Li₄BeN₃H₃ (space group Imm2, #44)
functional: ML-DFT (r2SCAN)
mh: 1.6 mₑ

Ba₃Sr₃Zr₂Fe₄O₁₆ (space group P3̄m1, #164)
functional: ML-r²SCAN+U
mh: 2.3 mₑ

V₃Tc(PO₄)₂ (space group C2/c, #15)
functional: ML-r²SCAN+U
mh: 9 mₑ

ScGa3N4 (space group Cm)
functional: ML-r²SCAN+rVV10
mh: 2.1 mₑ

CaNi₃(CO₃)₄ (space group R32, #155)
functional: ML-r²SCAN+U
mh: 4 mₑ

KBaScWO₆ (space group P3m1, #156)
functional: ML-DFT (r2SCAN)
mh: 2.6 mₑ

NdTiTaO₆ (neodymium titanium tantalum oxide) (space group Pna2₁, #33)
functional: ML-DFT (r2SCAN)
mh: 4 mₑ

Y₃N₂Br₃ (space group Cmcm, #63)
functional: ML-r²SCAN+rVV10
mh: 1.7 mₑ

Y2Mo4O15 (space group P-1)
functional: ML-DFT (r2SCAN)
mh: 16 mₑ

SrPtCl₆ (strontium platinum chloride) (space group P3̄1c, #163)
functional: ML-r²SCAN+U+rVV10
mh: 5 mₑ

RbLi₂Br₃ (rubidium lithium bromide) (space group Immm, #71)
functional: ML-r²SCAN+rVV10
mh: 1.5 mₑ

Sr4Sc3Al6TeO16 (space group Pccm)
functional: ML-DFT (r2SCAN)
mh: 6 mₑ

Na₆Ag₄Mo₅F₃₀ (sodium silver molybdenum fluoride) (space group P4̄2₁m, #113)
functional: ML-r²SCAN+U
mh: 18 mₑ

RbNaMgP2O7 (space group Cmc21)
functional: ML-DFT (r2SCAN)
mh: 8 mₑ

Bi₂ScAlO₆ (bismuth scandium aluminum oxide) (space group P2₁/c, #14)
functional: ML-DFT (r2SCAN)
mh: 1.3 mₑ

CaLa₂O₄ (calcium lanthanum oxide) (space group P1̄, #2)
functional: ML-r²SCAN+rVV10
mh: 4 mₑ